compound	symmetry	theory	electron effective mass m* [m_e]
C3H9Cl4SSe	C2/c	ML-r2SCAN+rVV10	1.75